# Surrogate-model predictions for materials that may not exist (not simulated directly)

Calculations on IrSn<sub>2</sub> on Ga<sub>2</sub>AsP(001) with ML-r2SCAN with HSE06 band edges (remark: this method failed a lab check) yield an electron barrier of 1.21 eV.
Calculations on triclinic Ag<sub>16</sub>In<sub>15</sub>OsTe<sub>24</sub>Se<sub>8</sub> in #1 with ML-r2SCAN+rVV10 yield a bulk modulus of 45.1 GPa.